TlHf7SbS16 in No. 4
functional: ML-HSE06
electronic contribution to the dielectric constant: 6.5

CaMg2/ZnO(10-10)
functional: ML-r2SCAN
specific interface energy γi: -5.5 J/m2